* Mg3Sr4O7 [Immm]: ML-r2SCAN mean sound speed 4.24 km/s
* Co₂RuSiC [Cmcm]: ML-r2SCAN mean sound speed 4.15 km/s
* ZrPt2Al2 [P4/nmm]: ML-r2SCAN mean sound speed 2.19 km/s
* Y2Pd2Al [Immm]: ML-r2SCAN mean sound speed 2.53 km/s
* Ba3Al3InTe8 [P4/mcc]: ML-r2SCAN+rVV10 mean sound speed 2.02 km/s
* B6N [R-3m]: ML-r2SCAN mean sound speed 7.23 km/s
* Zn4BiSbAs2 [P-6m2]: ML-r2SCAN mean sound speed 2.08 km/s
* GaTi₃Ge₄ [P4/mmm]: ML-r2SCAN mean sound speed 3.86 km/s
* InTl₂Ta₂S₆ [P6₃mc]: ML-r2SCAN mean sound speed 1.93 km/s
* Al₂Sr₂Ge₃ [C2/m]: ML-r2SCAN mean sound speed 3.01 km/s
* Ca4Ga3Sn [Pmm2]: ML-r2SCAN mean sound speed 3.02 km/s
* KBeAs [P4/nmm]: ML-r2SCAN+rVV10 mean sound speed 2.95 km/s
* La3RhIn2Ga3 [P-62m]: ML-r2SCAN mean sound speed 2.35 km/s
* NbCu₂BiSr₂O₈ [P4/mmm]: ML-r2SCAN mean sound speed 3.64 km/s
* Au₆Cu₅Si [Immm]: ML-r2SCAN mean sound speed 1.51 km/s
* SnGaS₂ [I4/mcm]: ML-r2SCAN+rVV10 mean sound speed 1.99 km/s
* Ba₂Br₂F₇ [C2/m]: ML-r2SCAN mean sound speed 1.85 km/s
* Ni4CoGa12 [Im-3m]: ML-r2SCAN mean sound speed 3.15 km/s
* AgCa₂F₆ [P-1]: ML-r2SCAN mean sound speed 3.17 km/s
* AuCuSr₂As₂ [P-6m2]: ML-r2SCAN mean sound speed 2.65 km/s
* Ti4CoBi2 [Cmmm]: ML-r2SCAN mean sound speed 2.55 km/s
* GaRh₂Dy₂ [P4/mbm]: ML-r2SCAN mean sound speed 1.99 km/s
* PdCa₂S₄ [Pbam]: ML-r2SCAN mean sound speed 3.23 km/s
* MoZrHf₄ [C2/m]: ML-r2SCAN mean sound speed 2.36 km/s